# ML estimates for known or invented materials

We ran ML-r2SCAN meta-GGA on Ca$_5$Sm$_2$Rh (Cmcm, no. 63) and found that its plasma frequency ω$_p$ is 1.9 eV. We ran ML-r2SCAN meta-GGA on Y8Hf14Sc18As3S33 (P21/m) and found that its plasma frequency ω$_p$ is 2.4 eV. When BaCrRh$_2$N$_2$ (P-4m2, no. 115) is calculated with ML-r2SCAN meta-GGA, the plasma frequency ω$_p$ is 4.4 eV. We ran ML-r2SCAN meta-GGA on HfNbVIr$_6$Ru$_7$ (P-3m1, no. 164) and found that its plasma frequency ω$_p$ is 5.2 eV.